Approximate values: calculated results with some random noise added.

The short answer is that the approximate DFT-HSE06 migration barrier for 3D diffusion for Sn_i diffusion in zinc-blende gallium monophosphide (F-43m, neutral charge state) is about 0.69 eV.
Method: approximate DFT-r2SCAN; property: unrelaxed interfacial separation energy per unit area; structure: the amorphous ZrO2/crystalline Nb3Al interface, with 7 interfacial O atoms per nm² (remark: a learned potential made the glass); value: about 3.37 J m-2.
As for Mg on Si's site next to interstitial H in 4H-SiC (P63mc), the (+1/0) defect level above the top of the valence band with approximate DFT-HSE06 comes out at 0.88 eV.
Property: valence-band offset (In0.1875Ga0.8125P minus In0.4375Al0.5625P); system: In0.1875Ga0.8125P/In0.4375Al0.5625P on GaAs(110); approximate HSE06 + SOC value: 0.47 eV.
Property: migration barrier for 3D diffusion; system: Na migration by the interstitial mechanism in ZrO2 (P42/nmc, tetragonal, charge +1) (remark: With this defect the whole of the smaller supercell can distort from the tetragonal structure, and fall in r2SCAN by 0.2 eV; The lowest form's or the saddle's largest moves, in the smaller cell and then in HSE06, add up to over 0.8 Å, so HSE06's value is less sure); approximate DFT-r2SCAN value: about 2.20 eV.
Within the approximate DFT-r2SCAN approximation, the pairing energy for (Al_Hf–N_O)^+4 formed from Al_Hf^-1 + N_O^+5 (positive = bound) for Al on Hf's site next to N on O's site in HfO2 (Pca21) (remark: Al_Hf–N_O(+4) has rearranged away from the named sites; the host may rearrange around N_O(+5); N_O(+5) may not be converged) takes the value about 3.3 eV.
Our approximate DFT-HSE06 estimate of the metastable (+2/+1) defect level above the top of the valence band for a C–Si defect pair (C_O–Si_Ga) in β-gallium sesquioxide (C2/m) is 0.8 eV.
